# ML estimates for real and hypothetical materials (not calculations)

At the ML-HSE06 level, Rb<sub>6</sub>BaSi<sub>8</sub>O<sub>20</sub> (P4/mbm) shows an optical permittivity ε<sub>opt</sub> of 2.34.

At the ML-r²SCAN level, the yttrium oxide(100) surface (Pbcn) shows an IP of 4.74 eV.

According to ML-r2SCAN+rVV10, Pnma LaScO3(001) on R-3m RbSmSe2(0001) (remark: this method failed a lab check) has a work of separation of 0.25 J/m^2.

According to ML-r2SCAN+rVV10, cubic barium telluride (100) deposited on tetragonal Hf<sub>5</sub>Te<sub>4</sub>(100) (remark: this method failed a lab check) has a work of separation of 0.51 J/m^2.

At the ML-HSE06 level, BaTiSO<sub>6</sub> (P312) shows a predicted VBM–CBM gap of 3.70 eV.

According to ML-r2SCAN with hybrid band edges, a ML molybdenum disulfide channel with an amorphous samarium oxide dielectric (remark: a learned potential made the glass; this method failed a lab check; 4f levels left out) has a conduction band offset ΔE<sub>c</sub> (positive if lower in the semiconductor) of 3.21 eV.

According to ML-HSE06, MnTiSnO<sub>6</sub> (P4<sub>2</sub>nm) has an optical permittivity ε<sub>opt</sub> of 5.81.

According to ML-r2SCAN+rVV10 with HSE06 band edges, a palladium(111) coating on gallium nitride (11−20) has an n-type SBH of 1.61 eV.